Estimates, from a fitted model

For each compound: ML-estimated Debye temperature [kelvins]; ML-estimated bulk modulus B [GPa]; ML-estimated hardness [GPa]
Pd0.93In0.07 [Fm-3m] | 270 183 1.25
Cs1 Cu1 Pr2 Te4 [Cmcm] | 170 32.2 1.65
As12 Ho1 Os4 | 350 151 7.7
LaIr0.98Rh0.02Al4Si2 | 410 111 6.4
Nb0.44Ta0.56 | 250 182 1.03
Cd6 Se5 Te1 | 180 51 0.86
Bi10S3O24 | 240 59 2.69
CaMg2WN4 | 460 101 8.6
Ho3AlS5.22Se0.78 | 280 77 4.16
Cr1 Ir1 P1 | 360 213 13.0
Ga1 Pt4 Tb1 | 250 190 5.9
CuIr2Te3.9S0.1 | 160 83 2.97
YGa1.84Al0.16 | 340 75 4.01
IrPtB [Pnma] | 270 279 9.1
LaEr2P2 | 260 77 4.33
TiAlPd2 | 260 155 4.53
Cs0.9Rb0.1 | 42 2.14 0.193
Pr0.98Sb0.81S0.25Te0.96 | 230 64 2.48
Ce0.4La0.6 | 130 23.6 0.427
P1.3Si1.7W5 | 340 289 14.4
Ca1 Cr1 Fe1 P2 | 390 77 5.4
Co6Ni6C | 430 216 3.96
BeInCuSe3 | 260 68 2.97
Be3 Ga2 Ge6 O18 | 550 149 10.3